Within ML-r2SCAN meta-GGA, the (01-2) surface plane of CoFeMn2P2 in P1, triclinic is found to have a specific surface energy of 1.61 J m⁻².

amorphous SrPbYON (25.9 at.% Sr, 21.1 at.% Pb, 7 at.% Y, 23 at.% O and 23 at.% N) was studied in ML-r2SCAN+rVV10 (remark: a learned potential made the glass), where its energy of formation ΔEf equals -1.62 eV atom⁻¹.

Tb on Cd's site in AgCd2GaSe4 in I-42m was studied in ML-HSE06 hybrid DFT (remark: further charges may be stable; 4f levels left out), where its (0/+1) thermodynamic transition level above the valence band edge equals 1.44 eV.

Within ML-r2SCAN meta-GGA, PbBi in contact with HfO2 (remark: a learned potential made the glass) is found to have a rigid work of separation of 0.21 J m⁻².